AlBeLi3Si2O8 (P2_12_12, #18)
functional: ML-HSE06
clamped-ion polarisability: 12 Å³ per formula unit

Mg4TeS3 (P-43m), Te on Mg's site, in the growth that favours it most
functional: ML-r2SCAN+rVV10 with HSE06 band edges
remark: further charges may be stable
formation energy (charge 0, Fermi level at VBM): 2.4 eV

Im-3m Li(110) on R3m BaTiO3(11-20)
functional: ML-r2SCAN+rVV10
closest atomic contact across the interface: 1.8 Å

Zr2B2Mo3Ru (P2_1/c, #14)
functional: ML-LDA
Young's modulus E: 313 GPa